compound	space group	theory	electronic polarisability [Å³ per formula unit]
CoGaKP₂H₂O₇	Pmna, #53	ML-HSE	13.7